Machine-learning estimates, not calculations

estimated HSE06 predicts that the nearest-neighbour configuration of Cl substituting for O and the S-on-O substitution in litharge-type SnO has a binding energy at E_F = the valence band's top of 0.06 eV. estimated HSE06 gives one C atom in place of a host Zr atom next to one Si atom in place of a host Zr atom in monoclinic ZrO2 a binding energy (positive if they attract) (C_Zr(0) + Si_Zr(0) → C_Zr–Si_Zr(0)) of 1.09 eV. ML-predicted HSE06 predicts that a complex of a Fe_Sc substitution and Fe at a Sc site in cubic Sc2O3 (Ia-3) has a binding energy of the neutral pair of 0.29 eV. ML-r2SCAN gives C interstitial in the 0 charge state in CdTe (F-43m) (zinc-blende) a kinetic barrier to long-range diffusion of 0.69 eV. ML-estimated HSE06 predicts that the Br_Si-Ga_Si pair in 4H-SiC (P63mc) has a Fermi-level-dependent binding energy at the conduction band's bottom of -0.22 eV. estimated HSE06 predicts that Ga on the Al sublattice paired with the Mn_i defect at nearest-neighbour distance in theta-Al2O3 (C2/m) (remark: shallow levels aren't counted) has a depth of the +1/0 level below the CBM of 2.32 eV. surrogate HSE06 gives a complex of aluminum in place of one silicon atom and tellurium at an oxygen site in hafnon, HfSiO4 (remark: shallow levels aren't counted) a CBM-referenced depth of ε(0/-1) of 4.61 eV. surrogate HSE06 predicts that a complex of I on the O sublattice and the Ag-on-Hf substitution at nearest-neighbour separation in monoclinic HfO2 has a defect-pair binding energy for Ag_Hf(+1) + I_O(+3) → Ag_Hf–I_O(+4) of 3.1 eV. surrogate HSE06 predicts that the Cu_i-Li_i pair in hexagonal GaN has a binding energy for all-neutral constituents of 1.09 eV. surrogate HSE06 predicts that a C_O substitution next to a Ge atom occupying a Ga site in β-Ga2O3 (C2/m) has a fixed-charge binding energy for C_O(-1) + Ge_Ga(+1) → C_O–Ge_Ga(0) of 0.9 eV. estimated HSE06 gives aluminum at a silicon site next to arsenic on the oxygen site in zircon, ZrSiO4 (remark: shallow levels aren't counted) a thermodynamic charge transition level (+6/+4) from the valence band of 0.38 eV. ML-predicted HSE06 predicts that the As_B substitutional defect and one N atom in place of a host As atom on neighbouring sites in zinc-blende BAs (remark: shallow levels aren't counted) has a ε(+1/0) − E_V of 0.97 eV. ML-estimated HSE06 gives F_int(-1) in zinc-blende ZnS a migration barrier of 1.21 eV. estimated HSE06 predicts that a complex of Ca replacing a Ga atom and substitutional O on the P sublattice in 3C-GaP (remark: shallow levels aren't counted) has a transition level below conduction band (0/-1) of 0.43 eV. ML-estimated HSE06 predicts that Nb substituting for La with a single Fe interstitial as its nearest neighbour in rhombohedral LaAlO3 has a binding energy when E_F lies at the valence band's top of -0.43 eV. surrogate HSE06 predicts that substitutional Ca on the Si sublattice paired with a Cu atom at an interstitial site in low quartz (SiO2) has an energy gain upon Ca_Si(-2) + Cu_i(-1) → Ca_Si–Cu_i(-3) of -0.25 eV. ML-predicted HSE06 predicts that a nearest-neighbor pair of W at a Be site and substitutional Cl on the O sublattice in wurtzite BeO (remark: shallow levels aren't counted) has a 0/-1 charge-state transition energy above the VBM of 7.1 eV. ML-predicted HSE06 gives C on Si's site next to Sc on Si's site in silicon a pair binding energy (C_Si(0) + Sc_Si(-1) → C_Si–Sc_Si(-1)) of 0.87 eV. ML-predicted HSE06 gives the first-neighbour pair formed by a single P atom replacing Mg and the H interstitial in MgO (Fm-3m) a binding energy (positive if they attract) (P_Mg(+3) + H_i(+1) → P_Mg–H_i(+4)) of -0.57 eV. ML-HSE06 predicts that Al on Ge's site next to Fe on Ge's site in α-quartz GeO2 (P3121) (remark: shallow levels aren't counted) has a ε(0/-1) above the valence band maximum of 2.06 eV. ML-HSE06 gives the Si_C-Co_i complex in diamond (remark: shallow levels aren't counted) a position of the 0/-1 level above the VBM of 4.42 eV. estimated r2SCAN predicts that As_O + V_O complex in the +1 charge state in La2O3 (P-3m1) (hexagonal) has a rate-limiting migration barrier of 1.91 eV. estimated HSE06 gives the B-on-Y substitution and H at an interstitial site side by side in cubic Y2O3 (Ia-3) (remark: shallow levels aren't counted) an energy of the +2/+1 transition above the valence band top of 0.62 eV. ML-estimated HSE06 predicts that a complex of substitutional chlorine on the nitrogen sublattice and tungsten in place of one aluminum atom in wurtzite AlN (P63mc) has a pair binding energy (Cl_N(+1) + W_Al(0) → Cl_N–W_Al(+1)) of 2.02 eV.